Estimated by a model fitted to DFT

At the ML-estimated r²SCAN level, vacancy-mediated tin diffusion on the zinc sublattice in zinc telluride in F-43m, No. 216 (zinc-blende, neutral charge state) shows a migration barrier of 1.56 eV.
According to ML-estimated HSE06, vanadium migration by the interstitial mechanism in CaF2 in Fm-3m (fluorite-type, charge +1) has a migration barrier of 1.72 eV.
According to ML-predicted HSE06, an indium atom occupying a gallium lattice site adjacent to a boron atom occupying a gallium lattice site in monoclinic gallia has a binding energy (positive if they attract) (between neutral defects) of 0.16 eV.
At the ML-predicted HSE06 level, a magnesium vacancy adjacent to a silver atom occupying a magnesium lattice site in periclase (magnesia) shows a binding energy (positive if they attract) (Ag_Mg(0) + v_Mg(-1) → Ag_Mg–v_Mg(-1)) of 0.91 eV.
At the ML-estimated HSE06 level, a nickel atom occupying an indium lattice site adjacent to a cadmium atom occupying an indium lattice site in zinc-blende indium(III) phosphide shows a binding energy (positive if they attract) (Cd_In(-1) + Ni_In(+1) → Cd_In–Ni_In(0)) of 0.37 eV.
According to ML-HSE06, Ti on Ce's site next to Y on Ce's site in ceria (CeO2) in Fm-3m has a binding energy (positive if they attract) (Ti_Ce(+1) + Y_Ce(-1) → Ti_Ce–Y_Ce(0)) of 0.5 eV.
According to estimated HSE06, a germanium atom occupying an aluminum lattice site adjacent to a silver atom occupying an aluminum lattice site in corundum (aluminium oxide) has a binding energy (positive if they attract) (between neutral defects) of 5.37 eV.
At the surrogate HSE06 level, B on C's site next to interstitial N in 4H-SiC in P63mc (remark: shallow levels aren't counted) shows a transition level above valence band (0/-1) of 2.34 eV.
At the ML-estimated HSE06 level, a zinc atom occupying a zirconium lattice site adjacent to a titanium atom occupying a zirconium lattice site in monoclinic zirconium oxide in P21/c, No. 14 shows a binding energy (positive if they attract) (Ti_Zr(+2) + Zn_Zr(+1) → Ti_Zr–Zn_Zr(+3)) of 0.12 eV.
At the ML-HSE06 level, As on Si's site next to interstitial vanadium (V, which isn't a vacancy) in α-quartz SiO2 in P3221 (remark: shallow levels aren't counted) shows a transition level above valence band (0/-1) of 6.68 eV.
At the ML-estimated HSE06 level, a lithium interstitial adjacent to a germanium atom occupying a lanthanum lattice site in hexagonal lanthanum(III) oxide in P-3m1, No. 164 shows a binding energy (positive if they attract) (between neutral defects) of 2.88 eV.
At the ML-predicted HSE06 level, Au on Ge's site next to P on Ge's site in diamond-cubic Ge in Fd-3m (remark: shallow levels aren't counted) shows a transition level above valence band (0/-1) of 0.44 eV.